{"formula": "amorphous Y0.9La0.1O1.29N0.14 on InSb", "xc": "ML-r2SCAN with hybrid band edges", "remark": "a learned potential made the glass; this method failed a lab check", "band offset CBM(Y0.9La0.1O1.29N0.14) − CBM(InSb) [eV]": 2.75}
{"formula": "W0.77Nb0.23O2.88 glass", "xc": "ML-r2SCAN with HSE06's shift", "remark": "a learned potential made the glass; this method failed a lab check", "predicted optical band gap E_g from the Tauc plot [eV]": 3.95}
{"formula": "In0.5Ga0.5As0.0625Sb0.9375/In0.375Al0.625As on AlP0.375Sb0.625(001)", "xc": "ML-HSE06 + SOC", "remark": "this method failed a lab check", "band offset CBM(In0.375Al0.625As) − CBM(In0.5Ga0.5As0.0625Sb0.9375) [eV]": 0.09}
{"formula": "Mo7C2", "sg": "Pmn21", "case": "(010) surface", "xc": "an ML model of the study of adsorption in HSE06+D4 (starting from r2SCAN's structures)", "HSE06+D4 adsorption energy of oxygen [eV]": -1.96}
{"formula": "TlLiBaCl4", "sg": "P2_1/m", "xc": "ML-r2SCAN+rVV10", "m_h [m0]": 1.71}
{"formula": "Ta", "sg": "Im-3m", "case": "dilute La solute", "xc": "ML-r2SCAN", "heat of solution with respect to the pure elemental solute [eV]": 2.89}
{"formula": "Sr4RhSn11O16", "sg": "P1", "case": "V_Rh, defect formation energy minimized over growth conditions", "xc": "ML-r2SCAN with HSE06 band edges", "remark": "further charges may be stable", "defect formation energy at mid-gap [eV]": 1.34}
{"formula": "Ti3Sr/Al2O3 interface, with 2 interfacial O atoms per nm²", "xc": "ML-r2SCAN", "remark": "a learned potential made the glass", "work of adhesion W_ad for rigid separation [J m⁻²]": 2.81}
{"formula": "Ho on a Ga2AsSb (110) substrate", "xc": "ML-r2SCAN", "energy per unit interface area [J m⁻²]": -3.15}
{"formula": "Ge0.22Te0.65S0.13 glass", "xc": "ML-HSE06", "remark": "a learned potential made the glass", "predicted bandgap energy with band tails omitted [eV]": 1.42}
{"formula": "K3HfSn7HSe2O24", "sg": "R3m", "xc": "ML-r2SCAN", "bulk modulus K [GPa]": 106}
{"formula": "glassy Fe0.72Al0.08B0.2", "xc": "ML-r2SCAN", "remark": "a learned potential made the glass", "density (d) [g/cm³]": 6.91}
{"formula": "Ca5GeTeN4", "sg": "P-6", "xc": "ML-r2SCAN", "optical dielectric constant calculated with r2SCAN": 5.91}
{"formula": "YPt(113) surface", "sg": "P4/nmm", "xc": "ML-r2SCAN", "surface energy [J m⁻²]": 1.17}
{"formula": "Mg2SnGeN4", "sg": "Pmn21", "case": "Mn on Mg's site", "xc": "ML-DD-RSH-CAM", "remark": "further charges may be stable", "ε(0/-1) − E_v [eV]": 3.59}
{"formula": "Ca2Al2SnGe6O18(OH)2·2H2O", "sg": "P2_1/c", "xc": "ML-r2SCAN", "m_e* [m0]": 0.44}